Surrogate-model predictions

baddeleyite-type HfO2, nearest-neighbor pair of S on the O site and substitutional Fe on the Hf sublattice
functional: ML-HSE06
remark: shallow levels aren't counted
E(+7/+5) − E_VBM: 0.31 eV

4H-SiC, N atom at an interstitial site beside Pd on the C site
functional: ML-estimated HSE06
binding energy of the neutral pair: 1.48 eV